formula & space group & theory & ħω_p (intraband, unscreened) [eV] \\
\hline
cubic Zr$_3$TaN (zirconium tantalum nitride) & Pm$\bar{3}$m, No. 221 & ML-r²SCAN & 4.65 \\
rhombohedral intermetallic Ba$_4$Au$_5$Zn$_2$ & R$\bar{3}$m, No. 166 & ML-r²SCAN & 3.08 \\